Compound & Method & Remark & Result \\
\hline
amorphous Ge27Se61S12 & ML-HSE06 & a learned potential made the glass & estimated Eg excluding tail states 2.46 eV \\
amorphous (Al2O3)0.273(SiO2)0.485(La2O3)0.152(Y2O3)0.091 & ML-HSE06 & a learned potential made the glass & estimated Eg including tail states 5.61 eV \\
amorphous Ge8Sb6S86 & ML-HSE06 & a learned potential made the glass & estimated Eg excluding tail states 2.86 eV \\
amorphous Al0.73Si0.27O0.922N0.475 & ML-HSE06 & a learned potential made the glass & estimated Eg including tail states 4.16 eV \\